Machine-learning estimates, not calculations

compound & space group & system & functional & remark & result \\
\hline
α-Al2O3 & - & Cu on the Al sublattice and Sn substituting for Al side by side & estimated HSE06 & shallow levels aren't counted & +1/0 thermodynamic level (from VBM) 1.08 eV \\
cubic Y2O3 & Ia-3 & Ga on O's site next to interstitial Fe & estimated HSE06 & shallow levels aren't counted & +2/+1 charge-state transition energy above the VBM 2.64 eV \\
monoclinic HfO2 & - & In on Hf's site next to Y on Hf's site & ML-HSE06 & shallow levels aren't counted & 0/-2 thermodynamic level below the CBM 4.56 eV \\
ZrSiO4 & - & diffusing In interstitials, q = +1, zircon-type & ML-r2SCAN & - & migration barrier 0.17 eV \\
SiGe, ordered as zinc blende (the real alloy is random) & - & B occupying one Ge site immediately neighbouring the Sc-on-Ge substitution & ML-predicted HSE06 & - & complex binding energy with E_F at mid-gap -0.15 eV \\
wurtzite GaN & - & Li_i-O_i complex & ML-estimated HSE06 & - & binding energy at E_F = the conduction band's bottom 1.5 eV \\
diamond-cubic Ge & Fd-3m & N atom at an interstitial site beside B replacing a Ge atom & ML-HSE06 & - & complex binding energy with E_F at the valence band's top 1.07 eV \\
CdTe & - & +1 state of the S_Te–V_Te complex, zinc-blende & surrogate r2SCAN & - & migration barrier 1.39 eV \\